trigonal Y$_{6}$USn$_{2}$Se$_{14}$ [P3] | ML-r²SCAN shifted to the HSE06 gap | direct absorption onset at α = 1 μm⁻¹ 1.3 eV
triclinic C$_{11}$H$_{8}$Cl$_{2}$CuBi$_{2}$O [P$\bar{1}$] | ML-r²SCAN+rVV10 shifted to the HSE06 gap | direct absorption onset at α = 1 μm⁻¹ 3.0 eV
monoclinic NaRbAgAs [P2$_{1}$/m] | ML-r²SCAN+rVV10 shifted to the HSE06 gap | direct absorption onset at α = 1 μm⁻¹ 1.7 eV
triclinic SrSc$_{2}$(SeO$_{3}$)$_{4}$ [P$\bar{1}$] | ML-r²SCAN shifted to the HSE06 gap | direct absorption onset at α = 1 μm⁻¹ 5.8 eV
orthorhombic UAgKS3 [Cmcm, #63] | ML-r²SCAN+rVV10 shifted to the HSE06 gap | direct absorption onset at α = 1 μm⁻¹ 2.5 eV
orthorhombic SrTl$_{2}$Se$_{6}$ [Cmce] | ML-r²SCAN+rVV10 shifted to the HSE06 gap | direct absorption onset at α = 1 μm⁻¹ 1.4 eV
rhombohedral Ba$_{2}$AlWO$_{6}$ [R$\bar{3}$m] | ML-r²SCAN+U shifted to the HSE06 gap | direct absorption onset at α = 1 μm⁻¹ 1.7 eV
rhombohedral Ag$_{3}$BiSe$_{3}$ [R3c] | ML-r²SCAN+rVV10 shifted to the HSE06 gap | direct absorption onset at α = 1 μm⁻¹ 1.9 eV
monoclinic KNaGa$_{2}$Cl$_{10}$ [P2$_{1}$] | ML-r²SCAN+rVV10 shifted to the HSE06 gap | direct absorption onset at α = 1 μm⁻¹ 4.5 eV
CsZn2IO6 [R3] | ML-r²SCAN shifted to the HSE06 gap | direct absorption onset at α = 1 μm⁻¹ 4.2 eV
tetragonal Ca$_{2}$ZnSb$_{2}$ [I$\bar{4}$2d] | ML-r²SCAN+rVV10 shifted to the HSE06 gap | direct absorption onset at α = 1 μm⁻¹ 1.4 eV
Sr3HfO5 [Pnma] | ML-r²SCAN shifted to the HSE06 gap | direct absorption onset at α = 1 μm⁻¹ 5.3 eV
orthorhombic LiSbN$_{2}$ [Pna2$_{1}$] | ML-r²SCAN shifted to the HSE06 gap | direct absorption onset at α = 1 μm⁻¹ 2.7 eV
monoclinic Li$_{8}$Te$_{4}$Se$_{9}$S$_{3}$ [P2$_{1}$/c] | ML-r²SCAN+rVV10 shifted to the HSE06 gap | direct absorption onset at α = 1 μm⁻¹ 1.8 eV
triclinic Cr$_{18}$H$_{18}$N$_{2}$O$_{8}$ [P$\bar{1}$] | ML-r²SCAN+rVV10 shifted to the HSE06 gap | direct absorption onset at α = 1 μm⁻¹ 1.8 eV
monoclinic Na$_{2}$PbThSe$_{4}$ [P2/m] | ML-r²SCAN+rVV10 shifted to the HSE06 gap | direct absorption onset at α = 1 μm⁻¹ 2.9 eV
monoclinic Ag$_{2}$PdF$_{5}$ [C2/m] | ML-r²SCAN shifted to the HSE06 gap | direct absorption onset at α = 1 μm⁻¹ 2.4 eV
monoclinic SrCa$_{2}$Al$_{6}$Te$_{3}$O$_{18}$ [C2/c] | ML-r²SCAN shifted to the HSE06 gap | direct absorption onset at α = 1 μm⁻¹ 4.9 eV
monoclinic Na$_{2}$Sb$_{4}$Te$_{7}$ [P2$_{1}$/c] | ML-r²SCAN+rVV10 shifted to the HSE06 gap | direct absorption onset at α = 1 μm⁻¹ 1.1 eV
cubic Ba$_{3}$Sn$_{3}$SbF$_{21}$ [F$\bar{4}$3m] | ML-r²SCAN shifted to the HSE06 gap | direct absorption onset at α = 1 μm⁻¹ 6.1 eV
rhombohedral CsGeAt$_{3}$ [R3m] | ML-r²SCAN shifted to the HSE06 gap+SOC | direct absorption onset at α = 1 μm⁻¹ 0.5 eV
triclinic B$_{16}$H$_{14}$CuIN$_{2}$S$_{3}$ [P$\bar{1}$] | ML-r²SCAN+rVV10 shifted to the HSE06 gap | direct absorption onset at α = 1 μm⁻¹ 3.7 eV
KZnHfF7 [Pnna] | ML-r²SCAN shifted to the HSE06 gap | direct absorption onset at α = 1 μm⁻¹ 8.7 eV
trigonal Na$_{3}$Cs$_{2}$RhF$_{9}$ [P$\bar{3}$m1] | ML-r²SCAN shifted to the HSE06 gap | direct absorption onset at α = 1 μm⁻¹ 2.3 eV
BaSrP4O12 [C2/m] | ML-r²SCAN shifted to the HSE06 gap | direct absorption onset at α = 1 μm⁻¹ 8.2 eV
orthorhombic Mg$_{7}$In$_{4}$Ga$_{7}$Si$_{7}$SbAs$_{24}$ [P222$_{1}$] | ML-r²SCAN+rVV10 shifted to the HSE06 gap | direct absorption onset at α = 1 μm⁻¹ 1.5 eV
monoclinic K$_{2}$PbTiSe$_{4}$ [P2] | ML-r²SCAN+rVV10 shifted to the HSE06 gap | direct absorption onset at α = 1 μm⁻¹ 2.6 eV
monoclinic Li$_{6}$NO$_{5}$I [Cc] | ML-r²SCAN shifted to the HSE06 gap | direct absorption onset at α = 1 μm⁻¹ 4.6 eV
rhombohedral PbSb$_{2}$Te$_{2}$S$_{2}$ [R$\bar{3}$m] | ML-r²SCAN+rVV10 shifted to the HSE06 gap | direct absorption onset at α = 1 μm⁻¹ 0.9 eV
trigonal PtScSbO$_{6}$ [P$\bar{3}$1c] | ML-r²SCAN shifted to the HSE06 gap | direct absorption onset at α = 1 μm⁻¹ 3.9 eV
AgSr2BO4 [P-1] | ML-r²SCAN shifted to the HSE06 gap | direct absorption onset at α = 1 μm⁻¹ 4.1 eV
Sn2YInTe5 [Cmc21] | ML-r²SCAN+rVV10 shifted to the HSE06 gap | direct absorption onset at α = 1 μm⁻¹ 1.3 eV